# A fitted model's guesses (not simulated directly)

a-Tm₀.₈Tb₀.₂O₁.₅/Si heterojunction; ML-r²SCAN with hybrid band edges (remark: a learned potential made the glass; this method failed a lab check; 4f levels left out); electron barrier 1.61 eV
a-La₀.₇Zn₀.₃O₁.₁₆N₀.₁₃/4H-SiC heterojunction; ML-r²SCAN with hybrid band edges (remark: a learned potential made the glass; this method failed a lab check); electron barrier -0.20 eV